Estimated by a model fitted to DFT

{"compound": "4H-SiC", "space_group": "P6₃mc, no. 186", "system": "Sb substitutional on C adjacent to a P substitutional on C (Sb_C–P_C)", "method": "ML-predicted HSE06", "binding energy of the complex (P_C[+1] + Sb_C[+1] + 2 e⁻ → (P_C–Sb_C)[0], isolated defects minus complex) [eV]": -0.32}
{"compound": "monoclinic HfO2", "space_group": "P21/c", "system": "Cd on Hf's site next to Zr on Hf's site", "method": "ML-predicted HSE06", "remark": "shallow levels aren't counted", "(-1/-2) defect level below the bottom of the conduction band [eV]": 4.55}